Surrogate-model predictions

F-43m YNiBi(100) on Fm-3m HgF2(100) | ML-predicted r2SCAN+rVV10 | work of separation: 3.13 J/m²
TaNi$_{2}$(001)/Pt$_{2}$Si(112) interface | ML-predicted r2SCAN+rVV10 | work of separation: 3.89 J/m²
Fm-3m MgS(100) on Pm-3m BaSnO3(100) | ML-predicted r2SCAN+rVV10 | work of separation: 0.95 J/m²
Nb$_{5}$Si$_{3}$(110)/Si$_{2}$CN$_{4}$(100) interface | ML-predicted r2SCAN+rVV10 (remark: this method failed a lab check: work of separation) | work of separation: 2.43 J/m²
K$_{3}$P(10-10)/Li$_{2}$S(110) interface | ML-predicted r2SCAN+rVV10 | work of separation: 0.39 J/m²
TaNi$_{3}$(001)/ErAs(100) interface | ML-predicted r2SCAN+rVV10 | work of separation: 2.6 J/m²
V$_{8}$N(100)/Ag(111) interface | ML-predicted r2SCAN+rVV10 | work of separation: 3.08 J/m²
PtCoO$_{2}$(01-12)/Cu$_{3}$Al(100) interface | ML-predicted r2SCAN+rVV10 | work of separation: 2.46 J/m²
Cmcm HfSi2(010) on Fd-3m Gd2Ti2O7(100) | ML-predicted r2SCAN+rVV10 (remark: this method failed a lab check: work of separation) | work of separation: 1.51 J/m²
Sr$_{2}$Sn(100)/RbCl(100) interface | ML-predicted r2SCAN+rVV10 | work of separation: 0.33 J/m²
TaTe$_{2}$(20-1)/MgTiO$_{3}$(01-12) interface | ML-predicted r2SCAN+rVV10 (remark: this method failed a lab check: work of separation) | work of separation: 0.35 J/m²
Mo$_{2}$GaC(10-12)/Tl(0001) interface | ML-predicted r2SCAN+rVV10 | work of separation: 1.69 J/m²
NbAs(103)/CsN$_{3}$(110) interface | ML-predicted r2SCAN+rVV10 (remark: this method failed a lab check: work of separation) | work of separation: 0.19 J/m²
ScGe(001)/Nb$_{2}$C(100) interface | ML-predicted r2SCAN+rVV10 | work of separation: 3.22 J/m²
V(110)/TiC(100) interface | ML-predicted r2SCAN+rVV10 | work of separation: 4.39 J/m²
Zr(0001)/CaPtF$_{6}$(01-12) interface | ML-predicted r2SCAN+rVV10 (remark: this method failed a lab check: work of separation) | work of separation: 7.21 J/m²
CuAu$_{3}$(110)/TiSi$_{2}$(010) (Cmcm) interface | ML-predicted r2SCAN+rVV10 | work of separation: 2.91 J/m²
Zr(0001)/TaAs$_{2}$(20-1) interface | ML-predicted r2SCAN+rVV10 | work of separation: 3.93 J/m²
SrMg(111)/Co$_{2}$FeAl(110) interface | ML-predicted r2SCAN+rVV10 | work of separation: 2.23 J/m²
Au(110)/MnPt(110) interface | ML-predicted r2SCAN+rVV10 | work of separation: 2.96 J/m²
Cu(100)/PtGe$_{2}$(110) interface | ML-predicted r2SCAN+rVV10 | work of separation: 2.23 J/m²
TiIr$_{3}$(110)/YAlO$_{3}$(100) interface | ML-predicted r2SCAN+rVV10 (remark: this method failed a lab check: work of separation) | work of separation: 2.58 J/m²
Fm-3m HoS(100) on Pa-3 RuSe2(100) | ML-predicted r2SCAN+rVV10 (remark: this method failed a lab check: work of separation) | work of separation: 1.46 J/m²
AuSn(0001)/NiTe$_{2}$(0001) interface | ML-predicted r2SCAN+rVV10 | work of separation: 0.98 J/m²
tetragonal MoO$_{2}$(101)/B$_{6}$O(01-12) interface | ML-predicted r2SCAN+rVV10 (remark: this method failed a lab check: work of separation) | work of separation: 3.81 J/m²
Pm-3m TmAu(110) on Pm-3m CsBr(110) | ML-predicted r2SCAN+rVV10 (remark: this method failed a lab check: work of separation) | work of separation: 0.6 J/m²
Cd(0001)/IrSi(101) interface | ML-predicted r2SCAN+rVV10 | work of separation: 1.64 J/m²
P21/c La2SiO5(100) on C2/c Nb2O5(111) | ML-predicted r2SCAN+rVV10 | work of separation: 1.51 J/m²
NiAl(110)/TiO$_{2}$(100) (P4$_{2}$/mnm) interface | ML-predicted r2SCAN+rVV10 (remark: this method failed a lab check: work of separation) | work of separation: 0.8 J/m²
Pd(001) on LaInO3(001) (orthorhombic perovskite structure) | ML-predicted r2SCAN+rVV10 (remark: this method failed a lab check: a work of adhesion's change between two substrates) | work of separation: 1.68 J/m²
PdGa(110)/Cu$_{2}$O(110) interface | ML-predicted r2SCAN+rVV10 (remark: this method failed a lab check: work of separation) | work of separation: 1.94 J/m²
Ba$_{2}$CaWO$_{6}$(110)/VFeSb(100) interface | ML-predicted r2SCAN+rVV10 | work of separation: 2.02 J/m²